- (11-2) Y2Zn2Se5 surface in No. 8: ML-r²SCAN specific surface energy 0.46 J m⁻²